Output of a DFT surrogate for real and hypothetical materials:

[ML-r2SCAN] strontium palladium fluoride (SrPd4F12) (No. 204): real part of the relative permittivity at 633 nm = 0.0
[ML-r2SCAN] intermetallic Mn3ZnGa8Ag4 (No. 143): real part of the relative permittivity at 633 nm = -9.3
[ML-r2SCAN] intermetallic Ba2Ni3ZnPt4 (No. 160): real part of the relative permittivity at 633 nm = -1.9
[ML-r2SCAN] intermetallic Sr2Pd3ZnAu4 (No. 115): real part of the relative permittivity at 633 nm = -4.6
[ML-r2SCAN] intermetallic Bi2RuIr (No. 225): real part of the relative permittivity at 633 nm = 1.7
[ML-r²SCAN+U] Mg2CrO2 (P-3m1): real part of the relative permittivity at 633 nm = 3.6
[ML-r2SCAN] intermetallic ZnIr3 (No. 221): real part of the relative permittivity at 633 nm = -22.0
[ML-r2SCAN] uranium iron nickel carbide (U2FeNiC3) (No. 12): real part of the relative permittivity at 633 nm = 3.4
[ML-r2SCAN] intermetallic PtNi2 (No. 227): real part of the relative permittivity at 633 nm = -14.1
[ML-r2SCAN] Y3Hf5Al3Sn3N2 (No. 6): real part of the relative permittivity at 633 nm = 4.7
[ML-r2SCAN] Nb6FeSiC2 (No. 1): real part of the relative permittivity at 633 nm = 3.1
[ML-r2SCAN] intermetallic Sr2LaZn3 (No. 65): real part of the relative permittivity at 633 nm = -7.2
[ML-r2SCAN] intermetallic LaYCo4 (No. 47): real part of the relative permittivity at 633 nm = 4.1
[ML-r2SCAN] Ti4AsSe5 (C2/m): real part of the relative permittivity at 633 nm = 1.9
[ML-r2SCAN] intermetallic LaCo2Sn2 (No. 129): real part of the relative permittivity at 633 nm = 0.6
[ML-r2SCAN] Si4Ag2Pd3Rh (No. 12): real part of the relative permittivity at 633 nm = -1.2